A fitted model's guesses for materials that may not exist.

Calculations on melt-quenched amorphous Te<sub>0.53</sub>Al<sub>0.25</sub>Bi<sub>0.22</sub>O<sub>1.765</sub> with ML-DFT (r2SCAN) (remark: a learned potential made the glass) yield a static dielectric constant of 17.2.
Calculations on amorphous Se36Si34Sc30 oxide with ML-DFT (r2SCAN) (remark: a learned potential made the glass) yield a static dielectric constant of 8.2.
With ML-DFT (r2SCAN), we obtain for amorphous Si72Ni28 oxynitride with 45% N (remark: a learned potential made the glass) a static dielectric constant of 7.45.
Calculations on amorphous In18Al9Se73 with ML-DFT (r2SCAN) (remark: a learned potential made the glass) yield a static dielectric constant of 14.0.